Approximate values from a learned model for possibly hypothetical materials (not calculations)

With ML-r2SCAN+U+rVV10, we obtain for gadolinium(III) chloride [No. 12] (remark: without LO-TO splitting) a highest phonon wavenumber at q = 0 (without LO–TO splitting) of 272 cm-1. With ML-r2SCAN, quasi-harmonic to first order, we obtain for Mn2Pt3Zn [P4/mmm] an α_V/3 at room temperature (r2SCAN) of 11 10⁻⁶/K. Calculations on KZnCr4Se8 [F-43m] with ML-r2SCAN meta-GGA yield an estimated band gap of 0.0 eV. With ML-r2SCAN and r2SCAN+rVV10, we obtain for BaSnS₂ [No. 6] a static dielectric constant ε_0 of 20. With ML-r2SCAN meta-GGA, we obtain for Cd₁₄InGa₃O₂₀ [No. 10] a bulk modulus K of 143 GPa. Calculations on an O monovacancy in Sn₇ZrO₁₆ [No. 2] with ML-HSE06 hybrid DFT (remark: further charges may be stable) yield a (0/+) charge transition level above the VBM of 2.6 eV. With ML-r2SCAN with HSE06 band edges, we obtain for an O self-interstitial in GaSnSbO₅ [No. 146] (in the growth that favours it most) (remark: further charges may be stable) a midgap formation energy of 1.6 eV. Calculations on Fe5GaGe2 [I4/mmm] with ML-r2SCAN meta-GGA yield a rigidity modulus of 61 GPa. With ML-r2SCAN meta-GGA, we obtain for BaGeTe₃ [No. 12] a bulk modulus K of 22 GPa. With ML-r2SCAN+rVV10, we obtain for cubic potassium magnesium fluoride (100)/orthorhombic LaAsTe (001) (remark: this method failed a lab check) an ideal work of separation (W_sep) of 0.7 J m-2. With ML-r2SCAN+rVV10, we obtain for the Er₂MnI₂(0001) surface [No. 165] a γ_surf of 0.1 J m-2. Calculations on the ScNb₃O₈(001) surface [No. 115] with ML-r2SCAN meta-GGA yield a γ_surf of 1.0 J m-2. Calculations on fcc lead (111)/cubic carbon (111) with ML-r2SCAN+rVV10 with HSE06 band edges (remark: this method failed a lab check) yield an electron injection barrier of 4.2 eV. Calculations on vanadium(III) orthophosphate [No. 14] with ML-r2SCAN meta-GGA yield an E_f of -2.6 eV atom⁻¹. Calculations on Si0.5Ge0.5/Si0.78125Ge0.21875 on GaAs(001) with ML-HSE06 with spin–orbit coupling (remark: this method failed a lab check) yield a valence-band edge of the first layer above that of the second layer of 0.1 eV. Calculations on glassy As₁₀Ge₂₆S₄₁Te₂₃ with ML-r2SCAN with HSE06's shift (remark: a learned potential made the glass; this method failed a lab check) yield an estimated optical band gap (Tauc) of 1.1 eV. With ML-r2SCAN+rVV10 with HSE06 band edges, we obtain for the tungsten (111)–WSi₂N₄ monolayer interface (remark: this method failed a lab check) an electron injection barrier of 0.4 eV. Calculations on YAlSe3 [Cmc21] with ML-r2SCAN+rVV10 yield a bulk modulus K of 29 GPa. Calculations on Na(110) on La-ended La2SiO5(010) (X1 oxyorthosilicate structure) with ML-r2SCAN+rVV10 (remark: this method failed a lab check) yield a separation work of 0.6 J m-2. Calculations on a germanium/Al₀.₃₇₅Ga₀.₆₂₅P₀.₉₃₇₅Sb₀.₀₆₂₅ heterostructure, (001) orientation, at the in-plane lattice constant of GaAs with ML-HSE06 with spin–orbit coupling (remark: this method failed a lab check) yield a valence-band edge of the first layer above that of the second layer of 0.9 eV. With ML-r2SCAN with HSE06 band edges, we obtain for the platinum dibismuthide–germanium (111) interface (remark: this method failed a lab check) an electron injection barrier of 0.7 eV. With ML-r2SCAN meta-GGA, we obtain for the dinickel germanide–gallium phosphide (110) interface an interfacial energy of 1.0 J m-2. With ML-r2SCAN+rVV10, we obtain for the MgCd₂As₆O₁₈(112̄3) surface [No. 166] an ionisation energy of 7.6 eV. With ML-PBE0, we obtain for C₅H₅N₃OS [No. 14] (remark: without LO-TO splitting) a highest phonon wavenumber at q = 0 (without LO–TO splitting) of 3338 cm-1. With ML-r2SCAN meta-GGA, we obtain for glassy Y₀.₄₆Al₀.₄₅Si₀.₀₉O₁.₅₄₅ (remark: a learned potential made the glass) a formation energy per atom of -3.4 eV atom⁻¹. With ML-r2SCAN with HSE06's shift, we obtain for glassy Ba₀.₉₂Ti₀.₀₈O₁.₀₈ (remark: a learned potential made the glass; this method failed a lab check) an estimated optical band gap (Tauc) of 3.6 eV. With ML-r2SCAN meta-GGA, we obtain for GaReRh₂W₂ [No. 129] an estimated band gap of 0.0 eV. With ML-r2SCAN meta-GGA, we obtain for Ba₂TeSe₅ [No. 35] an E_f of -1.2 eV atom⁻¹. Calculations on glassy Zn₀.₄₆Si₀.₂₈Nb₀.₁₆La₀.₁O₁.₅₇ with ML-r2SCAN+rVV10 (remark: a learned potential made the glass) yield a formation energy per atom of -2.5 eV atom⁻¹. Calculations on CaMnF₆ [No. 12] (at 300 K) with ML-r2SCAN+U yield an isotopically pure κ_ph of 1.4 W/m-K. With ML-r2SCAN meta-GGA, we obtain for the HfOs–indium phosphide (100) interface an interfacial energy of 0.6 J m-2. Calculations on glassy Si₀.₅₈Ta₀.₄₂O₂.₂₁ with ML-r2SCAN+rVV10 (remark: a learned potential made the glass) yield a formation energy per atom of -3.0 eV atom⁻¹.